Machine-learning estimates for known or invented materials (not first-principles results).

[ML-r2SCAN+rVV10] radium calcium arsenide RaCa8As6 (R-3): K/G = 2.1
[ML-r2SCAN] lithium lanthanum tin nitride Li5La5Sn4N12 (P-4b2): K/G = 1.8
[ML-r2SCAN+rVV10] barium vanadium nitride Ba2VN3 (Cmce): K/G = 2.4
[ML-r2SCAN] Bi3O3Se (R-3): K/G = 1.8